Estimates for ideal, clean interfaces

## Sr (10-11) on Mg2NF (001)
ML-predicted r2SCAN+rVV10 results
remark: this method failed a lab check: work of separation
W_sep: 0.9 J/m2

## Mo2C (010) on tetragonal HfO2 (001)
ML-predicted r2SCAN+rVV10 results
remark: this method failed a lab check: work of separation
W_sep: 2 J/m2

## Pb (100) on Ti3AlN (100)
ML-predicted r2SCAN+rVV10 results
W_sep: 1.6 J/m2

## Pb (111) on SiC (100) [F-43m]
ML-predicted r2SCAN+rVV10 results
remark: this method failed a lab check: work of separation
W_sep: 2.7 J/m2

## K (110) on LaRh2 (110)
ML-predicted r2SCAN+rVV10 results
W_sep: 0.9 J/m2

## WB (001) on Nb3Ge (100)
ML-predicted r2SCAN+rVV10 results
W_sep: 4.5 J/m2

## I4/mcm Hf2Si(001) on Fm-3m LiH(100)
ML-predicted r2SCAN+rVV10 results
remark: this method failed a lab check: work of separation
W_sep: 1.4 J/m2

## RuO2 (100) on Y2C (0001)
ML-predicted r2SCAN+rVV10 results
W_sep: 4.5 J/m2

## LaNi2 (110) on Mg2Ge (110)
ML-predicted r2SCAN+rVV10 results
remark: this method failed a lab check: work of separation
W_sep: 2.1 J/m2

## Ba2BiSbO6 (11-20) on InGaAs2 (100) [zincblende (110)]
ML-predicted r2SCAN+rVV10 results
W_sep: 0.9 J/m2

## CoGa3 (001) on TbHg (111)
ML-predicted r2SCAN+rVV10 results
W_sep: 2.7 J/m2

## Fm-3m HgPo(100) on P63mc BeO(10-10)
ML-predicted r2SCAN+rVV10 results
remark: this method failed a lab check: work of separation
W_sep: 0.4 J/m2